{"formula": "melt-quenched amorphous Si31.9Zr3.9O49.4N14.8", "xc": "ML-r2SCAN with HSE06's shift", "remark": "a learned potential made the glass; this method failed a lab check", "estimated Tauc gap [eV]": 4.48}
{"formula": "(401)-oriented CuSrSb surface", "sg": "P213, cubic", "xc": "ML-r2SCAN meta-GGA", "surface energy [J m⁻²]": 0.70}
{"formula": "H34C26SO7", "sg": "P-3m1", "xc": "ML-r2SCAN meta-GGA", "electronic dielectric constant": 2.55}
{"formula": "Li3SbSe3", "sg": "Pna21", "case": "Se vacancy", "xc": "ML-DD-RSH-CAM", "remark": "further charges may be stable", "E(0/+1) - E_VBM [eV]": 1.48}
{"formula": "melt-quenched amorphous barium-tellurium-sulfur (25 at.% Ba, 68 at.% Te and 7 at.% S)", "xc": "ML-r2SCAN+rVV10", "remark": "a learned potential made the glass", "Young's modulus [GPa]": 23.4}
{"formula": "Pt7IrBi4Al4ScY7", "sg": "Pmmn, orthorhombic", "xc": "ML-r2SCAN meta-GGA", "formation energy [eV/atom]": -1.16}
{"formula": "NaBaUN3", "sg": "C2/c", "xc": "ML-DD-RSH-CAM with spin-orbit coupling", "estimated E_gap [eV]": 2.47}
{"formula": "(100)-oriented Ca8Mg8As7O32VF8 surface", "sg": "C2, monoclinic", "xc": "ML-r2SCAN meta-GGA", "ionisation energy [eV]": 6.57}
{"formula": "W2CuSi", "sg": "R-3m", "xc": "ML-r2SCAN meta-GGA", "estimated E_gap [eV]": 0.00}
{"formula": "(100)-oriented Al4Ag8Y surface", "sg": "I4/mmm, tetragonal", "xc": "an ML model of the study of adsorption in HSE06+D4 (starting from r2SCAN's structures)", "E_ads of HCOO (HSE06+D4) [eV]": -2.87}
{"formula": "silver aluminum sulfide", "sg": "I-42d, tetragonal", "case": "vacant Ag site", "xc": "ML-r2SCAN with HSE06 band edges", "remark": "further charges may be stable", "acceptor ionization energy (−1/0) [eV]": 0.37}
{"formula": "Mg11Sr3", "sg": "Immm, orthorhombic", "xc": "ML-r2SCAN meta-GGA", "unscreened plasma frequency ωp from the r²SCAN functional [eV]": 3.87}
{"formula": "melt-quenched amorphous Sr22.2Si16Mg6.2O45.5N10", "xc": "an ML model of a learned potential", "density ρ [g/cc]": 3.77}
{"formula": "melt-quenched amorphous Zr16.1Al12.5Si5.9Hf4.7O38.3N22.5", "xc": "ML-r2SCAN+rVV10", "remark": "a learned potential made the glass", "density ρ [g/cc]": 5.14}
{"formula": "Al3Ag2O5", "sg": "C2/m, monoclinic", "xc": "ML-r2SCAN+U", "estimated E_gap [eV]": 0.00}
{"formula": "AlInN2", "sg": "Pmc21, orthorhombic", "case": "one aluminum and one indium atom with their lattice sites swapped, charge: 0", "xc": "ML-r2SCAN meta-GGA", "energy required to interchange two atoms on nearby lattice sites [eV]": 0.12}
{"formula": "(31-3)-oriented AlCd2AgSe4 surface", "sg": "Cm, monoclinic", "xc": "ML-r2SCAN meta-GGA", "surface energy [J m⁻²]": 0.33}
{"formula": "(100)-oriented In3Ba2Ge surface", "sg": "Cm, monoclinic", "xc": "ML-r2SCAN meta-GGA", "surface energy [J m⁻²]": 0.54}
{"formula": "Y2Ir2Se", "sg": "I4/mmm", "xc": "ML-r2SCAN meta-GGA", "estimated E_gap [eV]": 0.00}
{"formula": "Al0.625Ga0.375As/In0.5Al0.5As0.0625P0.9375 on In0.4375Al0.5625As(001)", "xc": "ML-HSE06 + SOC", "remark": "this method failed a lab check", "conduction band offset of In0.5Al0.5As0.0625P0.9375 with respect to Al0.625Ga0.375As [eV]": -0.10}
{"formula": "melt-quenched amorphous Si38.3B3.3O11.7N46.7", "xc": "ML-r2SCAN+rVV10", "remark": "a learned potential made the glass", "Young's modulus [GPa]": 223}
{"formula": "Y2SnGe", "sg": "P21/m", "case": "(001) surface", "xc": "ML-BEEF-vdW, on RPBE's structures", "H adsorption energy (BEEF-vdW) [eV]": -0.18}
{"formula": "interface of BaTiO3 with Ca0.5Sr0.5ZrO3, strained to CaSnO3 (001)", "xc": "an ML model of a dielectric-dependent hybrid + SOC", "remark": "this method failed a lab check", "valence band offset of BaTiO3 with respect to Sr0.5Ca0.5ZrO3 [eV]": 0.80}
{"formula": "Mg6SnO8", "sg": "Fm-3m", "xc": "ML-r2SCAN meta-GGA", "remark": "without LO-TO splitting", "highest-frequency Γ mode without LO–TO splitting [cm-1]": 629}